Estimated by a model fitted to DFT

ML-estimated r²SCAN+rVV10 predicts that Pm-3m TaIr3(110) on I4/mcm Co2B(101) has a work of separation of 5.29 J m-2. ML-estimated r²SCAN+rVV10 gives the PtO2(010) [Pnnm]/IrF3(10-11) [R-3c] interface a work of separation of 1.28 J m-2. ML-estimated r²SCAN+rVV10 gives Cmcm TaB(001) on C2/m CuAl(11-2) a work of separation of 4.1 J m-2. ML-estimated r²SCAN+rVV10 gives the Gd2BiO2(103) [I4/mmm]/TaC(100) [Fm-3m] interface a work of separation of 1.48 J m-2. ML-estimated r²SCAN+rVV10 predicts that the SrSi6N8(100) [Imm2]/Ca2Si(100) [Pnma] interface has a work of separation of 2.07 J m-2. ML-estimated r²SCAN+rVV10 gives the AgScSe2(10-10) [P-3m1]/K2O(111) [Fm-3m] interface a work of separation of 0.42 J m-2. ML-estimated r²SCAN+rVV10 predicts that the BaTe3(100) [P-421m]/CsPbBr3(010) [Pnma] interface has a work of separation of 0.5 J m-2. ML-estimated r²SCAN+rVV10 predicts that the Hf3Si2(100) [P4/mbm]/Si2CN4(100) [Aea2] interface (remark: this method failed a lab check: work of separation) has a work of separation of 2.64 J m-2. ML-estimated r²SCAN+rVV10 predicts that CuAu(101) deposited on VSi-terminated A15-structured V3Si(001) (remark: this method has passed no lab check, and failed one on pairs that react) has a work of separation of 3.37 J m-2. ML-estimated r²SCAN+rVV10 gives Cmcm HfSi2(021) on I4/m Nb21S8(110) a work of separation of 3.86 J m-2. ML-estimated r²SCAN+rVV10 predicts that the RbAu(110) [Pm-3m]/SnO2(100) [P42/mnm] interface has a work of separation of 0.82 J m-2. ML-estimated r²SCAN+rVV10 predicts that the PtSi(100) [Pnma]/CaHI(001) [P4/nmm] interface (remark: this method failed a lab check: work of separation) has a work of separation of 0.27 J m-2. ML-estimated r²SCAN+rVV10 predicts that Pm-3m YAg(110) on P4/nmm Ba2OTe(001) (remark: this method failed a lab check: work of separation) has a work of separation of 0.65 J m-2. ML-estimated r²SCAN+rVV10 predicts that the CaTe(100) [Fm-3m]/KCl(110) [Fm-3m] interface has a work of separation of 0.34 J m-2. ML-estimated r²SCAN+rVV10 gives Cmcm Hf3AlN(001) on P-3m1 MgBr2(0001) (remark: this method failed a lab check: work of separation) a work of separation of 0.44 J m-2. ML-estimated r²SCAN+rVV10 predicts that the Cu2GeTe3(121) [Imm2]/Hf2Te(100) [C2/m] interface has a work of separation of 1.46 J m-2. ML-estimated r²SCAN+rVV10 predicts that the KTaO3(100) [Pm-3m]/AgIn5Se8(001) [P-42m] interface has a work of separation of 0.42 J m-2. ML-estimated r²SCAN+rVV10 predicts that the K2PtCl6(100) [Fm-3m]/BaS3(001) [P-421m] interface has a work of separation of 0.28 J m-2. ML-estimated r²SCAN+rVV10 predicts that the CrB(111) [Cmcm]/AlAs(110) [F-43m] interface (remark: this method failed a lab check: work of separation) has a work of separation of 1.78 J m-2. ML-estimated r²SCAN+rVV10 predicts that Hf(0001) on MgTiO3(0001) (ilmenite structure) (remark: this method failed a lab check: a work of adhesion's change between two substrates) has a work of separation of 2.24 J m-2. ML-estimated r²SCAN+rVV10 predicts that Fm-3m ScB12(111) on Fd-3m YIr2(111) has a work of separation of 5.6 J m-2. ML-estimated r²SCAN+rVV10 gives the Hf(0001) [P63/mmc]/YB6(110) [Pm-3m] interface a work of separation of 4.44 J m-2. ML-estimated r²SCAN+rVV10 predicts that the AcOCl(001) [P4/nmm]/SrH2(011) [Pnma] interface has a work of separation of 0.37 J m-2. ML-estimated r²SCAN+rVV10 predicts that the CoSi(100) [P213]/Ni3P(110) [I-4] interface has a work of separation of 3.25 J m-2.